Estimated by a model fitted to DFT

With ML-estimated hybrid DFT (HSE06), we obtain for the complex formed by a Fe dopant on a Hf site and a F dopant on an O site in baddeleyite-type hafnium(IV) oxide (remark: shallow levels aren't counted) a (2+/+) CTL above the VBM of 0.42 eV.
Calculations on Nb on Al's site next to Nb on Al's site in wurtzite AlN [P63mc] with ML-estimated hybrid DFT (HSE06) (remark: shallow levels aren't counted) yield a (2+/+) CTL above the VBM of 3.05 eV.
Calculations on the complex formed by a Pt substitutional and a Br substitutional in diamond cubic elemental silicon with ML-predicted hybrid DFT (HSE06) (remark: shallow levels aren't counted) yield a (2+/+) CTL above the VBM of 0.5 eV.
With surrogate hybrid DFT (HSE06), we obtain for the complex formed by a W dopant on a Hf site and a Ta dopant on a Zr site in hafnium zirconate [Pc] (an ordered alloy) (remark: shallow levels aren't counted) a (−/2−) CTL above the VBM of 4.9 eV.